We used a machine-learned model to estimate what the named method would give for every value below; these are not calculations or measurements. Some random noise has been added.

As for an interstitial S atom directly beside one Ge atom in place of a host In atom in In2O3 (remark: all defects neutral), the defect-defect binding energy with estimated HSE06 comes out at 1.4 eV.
Question: For one Sb atom in place of a host W atom and a single Ru interstitial side by side in bulk 2H-WS2, what is the binding energy (cost of moving the two defects far apart, all species neutral) in estimated HSE06? Answer: 1.4 eV.
Within estimated HSE06, the binding energy (drop in energy from two distant neutral defects to one neutral pair) for the first-neighbour pair formed by Si occupying one N site and a single In atom replacing B in cubic BN comes to 1.02 eV.
Going by estimated HSE06, the defect binding energy (pair and separate parts all uncharged, positive means bound) for the 1NN complex of the W-on-Hf substitution with a single P atom replacing O in monoclinic HfO2 should be 1.7 eV.
Question: For the nearest-neighbour pair of the Ag interstitial and O at a site normally held by As in GaAs (remark: all defects neutral), what is the defect-pair binding energy in estimated HSE06? Answer: 0.9 eV.
In the estimated HSE06 description of Mo at an interstitial site and C substituting for O on neighbouring sites in SnO (P4/nmm), the complex binding energy (sum of the two neutral formation energies minus that of the neutral pair) is 2.6 eV.
The predicted binding energy for the first-neighbour pair formed by As on the Ga sublattice and the Fe_i defect in zinc-blende GaSb (remark: all defects neutral), using estimated HSE06, is about 1.3 eV.
